compound & symmetry & system & method & remark & VBM depth below vacuum [eV] \\
\hline
Ca4SeS3 & C2/m & (201) surface, from the bulk band edges & ML-r2SCAN+rVV10 & - & 5.10 \\
MnS2 & P63/mmc & (0001) surface, from the bulk band edges & ML-HSE06 & - & 6.29 \\
RbInI₂ (rubidium indium iodide) & R-3m & (01-15)-oriented surface, from the bulk band edges & ML-r2SCAN+rVV10 & - & 4.83 \\
VO(SO₄) (vanadium(IV) oxide sulfate) & P4/n & (111)-oriented surface, from the bulk band edges & ML-r2SCAN+U+rVV10 & - & 7.55 \\
FrF (francium fluoride) & Fm-3m & (100)-oriented surface, from the bulk band edges & ML-HSE06 & - & 6.34 \\
Ca₂GaRuO₆ (calcium gallium ruthenium oxide) & P2₁/c & (001)-oriented surface, from the bulk band edges & ML-r2SCAN & - & 4.46 \\
Rb₃BS₃ & P3m1 & (10-10)-oriented surface, from the bulk band edges & ML-r2SCAN & - & 3.50 \\
LaTaO₄ (lanthanum tantalate) & P2₁/c & (001)-oriented surface, from the bulk band edges & ML-HSE06 & - & 6.75 \\
TmHO & P2₁/c & (001)-oriented surface, from the bulk band edges & ML-HSE06 & 4f levels left out & 6.32 \\
Ge3Sb4O12 & I-43d & (100) surface, from the bulk band edges & ML-r2SCAN & - & 6.82 \\
NF₃·HF & P-1 & (01-1)-oriented surface, from the bulk band edges & ML-HSE06 & - & 10.71 \\
CrAsO₄ (chromium(III) arsenate) & Pnma & (110)-oriented surface, from the bulk band edges & ML-r2SCAN+U & - & 7.41 \\